Surrogate-model predictions

Q: What does ML-r2SCAN+rVV10 give for F-43m gallium arsenide (110) on P2/c gadolinium tantalate (001)?
A: The interface separation energy is 0.57 J m⁻².

Task: estimate the ML-r2SCAN+rVV10 result for P63/mmc cadmium(10-11) on Fm-3m zirconia(110) (remark: this method failed a lab check: work of separation).
Answer: interface separation energy 0.84 J m⁻²

Q: What does ML-r2SCAN+rVV10 give for P21/c molybdenum dioxide (100) on Fm-3m lanthanum dihydride (110)?
A: The interface separation energy is 1.77 J m⁻².

Q: What does ML-r2SCAN+rVV10 give for Fm-3m YSb(100) on Pm-3m Mg3NF3(100) (remark: this method failed a lab check: work of separation)?
A: The interface separation energy is 1.3 J m⁻².

Q: What does ML-r2SCAN+rVV10 give for Fddd titanium digermanide (010) on Cmcm Zr3AlN(001)?
A: The interface separation energy is 2.59 J m⁻².

Task: estimate the ML-r2SCAN+rVV10 result for Pm-3n Nb3Te(100) on Fm-3m hafnium carbide (100).
Answer: interface separation energy 2.93 J m⁻²

Q: What does ML-r2SCAN+rVV10 give for I4/m Hf5Te4(110) on Fd-3m LiZn(100)?
A: The interface separation energy is 0.97 J m⁻².

Task: estimate the ML-r2SCAN+rVV10 result for I4/mcm Pt3Ge(101) on P63/mmc tungsten diselenide (0001) (remark: this method failed a lab check: work of separation).
Answer: interface separation energy 0.99 J m⁻²

Q: What does ML-r2SCAN+rVV10 give for P63/mmc Ti3Al(0001) on R-3 NiTiO3(0001) (remark: this method failed a lab check: work of separation)?
A: The interface separation energy is 3.02 J m⁻².

Q: What does ML-r2SCAN+rVV10 give for I4/mmm NbPd3(001) on R-3m NaScO2(0001) (remark: this method failed a lab check: work of separation)?
A: The interface separation energy is 0.78 J m⁻².

Q: What does ML-r2SCAN+rVV10 give for Pnma GdScO3(001) on P-4m2 InGaP2(112) [zincblende (110)]?
A: The interface separation energy is 1.55 J m⁻².

Q: What does ML-r2SCAN+rVV10 give for Pm-3n niobium-tin(110) on Fm-3m neodymium monotelluride (100)?
A: The interface separation energy is 2.16 J m⁻².

Q: What does ML-r2SCAN+rVV10 give for P63/mmc thulium(10-11) on Fm-3m zirconia(111) (remark: this method failed a lab check: work of separation)?
A: The interface separation energy is 2.34 J m⁻².

Task: estimate the ML-r2SCAN+rVV10 result for P4/mbm V3B2(201) on P3221 silica(01-11) (remark: this method failed a lab check: work of separation).
Answer: interface separation energy 2.37 J m⁻²

Q: What does ML-r2SCAN+rVV10 give for Fm-3m calcium fluoride (111) on F-43m gallium nitride (111)A?
A: The interface separation energy is 1.4 J m⁻².

Task: estimate the ML-r2SCAN+rVV10 result for R-3c zinc carbonate (10-14) on R-3c tellurium trioxide (10-11).
Answer: interface separation energy 0.69 J m⁻²

Task: estimate the ML-r2SCAN+rVV10 result for C2/m Ti8Se3(20-1) on P-1 Fe3Al2Si3(001) (remark: this method failed a lab check: work of separation).
Answer: interface separation energy 3.93 J m⁻²

Q: What does ML-r2SCAN+rVV10 give for Cmcm zirconium monosilicide (001) on P-31m barium antimonate (10-11) (remark: this method failed a lab check: work of separation)?
A: The interface separation energy is 2.46 J m⁻².

Task: estimate the ML-r2SCAN+rVV10 result for R-3c lanthanum aluminate (10-14) on F-43m HoNiSb(110).
Answer: interface separation energy 1.37 J m⁻²

Q: What does ML-r2SCAN+rVV10 give for P63/mmc Pm(0001) on Cmcm Nb2B3(010)?
A: The interface separation energy is 3.1 J m⁻².

Task: estimate the ML-r2SCAN+rVV10 result for Fm-3m PaAs(100) on P4/mmm SrNb4O6(001).
Answer: interface separation energy 2.2 J m⁻²

Q: What does ML-r2SCAN+rVV10 give for Cmcm thallium iodide (010) on I-42d cadmium silicon arsenide (110)?
A: The interface separation energy is 0.29 J m⁻².

Q: What does ML-r2SCAN+rVV10 give for the interface between CuPd(110) and scandium nitride (001) (remark: this method failed its lab check)?
A: The work of interfacial separation per unit area is 1.78 J m⁻².

Task: estimate the ML-r2SCAN+rVV10 result for I4/m Ti5Se4(110) on P-3m1 discandium carbide (0001).
Answer: interface separation energy 1.8 J m⁻²

Q: What does ML-r2SCAN+rVV10 give for C2/m Nb6C5(11-1) on P4/nmm CuMnAs(100)?
A: The interface separation energy is 2.76 J m⁻².

Q: What does ML-r2SCAN+rVV10 give for I4/mcm Cr5B3(001) on R-3m NaN3(01-12) (remark: this method failed a lab check: work of separation)?
A: The interface separation energy is 1.07 J m⁻².

Q: What does ML-r2SCAN+rVV10 give for Pmc21 AlInN2(100) [wurtzite (11-20)] on Pnma antimony selenide (100)?
A: The interface separation energy is 0.64 J m⁻².

Task: estimate the ML-r2SCAN+rVV10 result for C2/m niobium ditelluride (20-1) on Pm-3m TbMg(111).
Answer: interface separation energy 2 J m⁻²

Q: What does ML-r2SCAN+rVV10 give for the interface between strontium(001) and yttrium orthoaluminate (001) (remark: this method failed a lab check: a work of adhesion's change between two substrates)?
A: The work of interfacial separation per unit area is 0.86 J m⁻².

Task: estimate the ML-r2SCAN+rVV10 result for I4/mmm SrGa4(103) on I41/amd Mo2N(001).
Answer: interface separation energy 2.34 J m⁻²

Task: estimate the ML-r2SCAN+rVV10 result for Pm-3m TmAu(110) on P4/nmm ZrS(001).
Answer: interface separation energy 1.44 J m⁻²

Task: estimate the ML-r2SCAN+rVV10 result for Pm-3n Mo3Si(111) on P63/mmc Be(0001).
Answer: interface separation energy 4.02 J m⁻²